Estimated by a model fitted to DFT

Within ML-hybrid DFT (HSE06), Cu substituting for Ga complexed with Ti substituting for Ga in monoclinic Ga<sub>2</sub>O<sub>3</sub> is found to have a binding energy (positive if they attract) (between neutral defects) of 2.46 eV.

Fe substituting for Al complexed with La substituting for Al in α-Al<sub>2</sub>O<sub>3</sub> was studied in ML-predicted hybrid DFT (HSE06) (remark: shallow levels aren't counted), where its transition level below conduction band (-1/-2) equals 0.74 eV.

As substituting for Hf complexed with Cd substituting for Hf in ferroelectric orthorhombic HfO<sub>2</sub> was studied in ML-predicted hybrid DFT (HSE06) (remark: shallow levels aren't counted), where its transition level above valence band (+2/+1) equals 0.34 eV.

Within ML-predicted DFT (r2SCAN), As migration by the vacancy mechanism in SiC [P63mc] (4H, on C's site, paired with a vacancy of C, charge -1) is found to have a migration barrier of 4.38 eV.

Within ML-predicted hybrid DFT (HSE06), Ga substituting for O complexed with Ge substituting for Zr in monoclinic ZrO<sub>2</sub> [P2<sub>1</sub>/c] is found to have a binding energy (positive if they attract) (Ga_O(-1) + Ge_Zr(-1) → Ga_O–Ge_Zr(-2)) of 1.7 eV.